Surrogate-model predictions

Compound; Symmetry; System; Method; Remark; Result
m-HfO2; -; Na substituting for Hf neighboring vanadium at an interstitial site; surrogate HSE06; shallow levels aren't counted; (-3/-2) defect level above the top of the valence band 4.87 eV
bulk 2H-WS2; -; single Cu atom replacing W and one W atom in an interstitial position side by side; ML-HSE06; shallow levels aren't counted; E(0/-1) − E_VBM 0.63 eV
h-BN; -; Al_B-Br_N pair; ML-HSE06; shallow levels aren't counted; ε(0/-1) measured down from the conduction band edge 0.89 eV
α-quartz SiO2; -; Li_i defect in the first coordination shell of the F_O substitutional defect; estimated HSE06; -; energy gain upon F_O(-1) + Li_i(-1) → F_O–Li_i(-2) -0.03 eV
Ag; Fm-3m; Zr_Ag + V_Ag complex, fcc; ML-predicted r2SCAN; -; rate-limiting migration barrier 0.72 eV
Al2O3; C2/m; migration of interstitial P, θ-phase, charge +1; ML-estimated HSE06; -; rate-limiting migration barrier 0.66 eV
cubic Y2O3; Ia-3; Se on O's site next to Si on Y's site; ML-HSE06; -; complex binding energy, Se_O(0) + Si_Y(-2) → Se_O–Si_Y(-2) 1.35 eV
rutile SnO2; P42/mnm; nearest-neighbour configuration of the Sb-on-Sn substitution and S occupying one O site; estimated HSE06; -; neutral-state association energy 0.01 eV
β-Si3N4; P63/m; substitutional Sn on the Si sublattice beside a P_N substitution; ML-predicted HSE06; -; binding energy at E_F = mid-gap 0.18 eV
zinc-blende ZnS; -; Pt atom at an interstitial site carrying total charge +2; ML-predicted r2SCAN; -; migration barrier 0.93 eV
wurtzite ZnO; -; complex of P substituting for Zn and As at a site normally held by O at nearest-neighbour separation; ML-predicted HSE06; -; pair binding energy (As_O(0) + P_Zn(+3) → As_O–P_Zn(+3)) 1.05 eV
wurtzite GaN; -; F_i defect and interstitial N on neighbouring sites; ML-HSE06; -; energy released by the reaction F_i(-1) + N_i(0) → F_i–N_i(-1) 0.58 eV